{"compound": "tetragonal SrGa₄ (103)/monoclinic Cu₂GeSe₃ (010) junction", "method": "ML-r2SCAN+rVV10", "interface dipole [eV]": -0.98}
{"compound": "cementite-type Cr₃C (001)/monoclinic MgGeO₃ (110) junction", "method": "ML-r2SCAN+rVV10", "interface dipole [eV]": 0.49}